# Surrogate-model predictions for materials that may not exist

Ag2ScGaTe4 [I-4] by ML-r²SCAN+rVV10 → bulk modulus −V(∂P/∂V) 43 GPa
In2MgN [P63/mmc] by ML-DFT-r2SCAN → bulk modulus −V(∂P/∂V) 65 GPa
CaMg3 [P-4m2] by ML-DFT-r2SCAN → bulk modulus −V(∂P/∂V) 31 GPa
MnAgAuSe4S [I41/amd] by ML-DFT-r2SCAN → bulk modulus −V(∂P/∂V) 54 GPa
Ti2Pt8Si [Immm] by ML-DFT-r2SCAN → bulk modulus −V(∂P/∂V) 238 GPa
SnCoNiIr [Pmmm] by ML-DFT-r2SCAN → bulk modulus −V(∂P/∂V) 195 GPa
Ga2ScCa [Imm2] by ML-DFT-r2SCAN → bulk modulus −V(∂P/∂V) 57 GPa
Ba5Ge3O [I4/mcm] by ML-DFT-r2SCAN → bulk modulus −V(∂P/∂V) 33 GPa
O9In2Bi [P4/mmm] by ML-DFT-r2SCAN → bulk modulus −V(∂P/∂V) 116 GPa
TlBrO4 [Pnma] by ML-DFT-r2SCAN → bulk modulus −V(∂P/∂V) 21 GPa
La4Pd3Ga [Pmm2] by ML-DFT-r2SCAN → bulk modulus −V(∂P/∂V) 62 GPa
Y8Ge5O [I-4] by ML-DFT-r2SCAN → bulk modulus −V(∂P/∂V) 75 GPa